Approximate values from a learned model for possibly hypothetical materials (not calculations):

We ran ML-r²SCAN on Ca3AlCNCl2 (Pnma) (at 300 K) and found that its median v_g (heat carriers) is 3.07 km s⁻¹.
We ran ML-r²SCAN on MAX-phase Zr2InN and found that its Young's modulus (Y) is 218 GPa.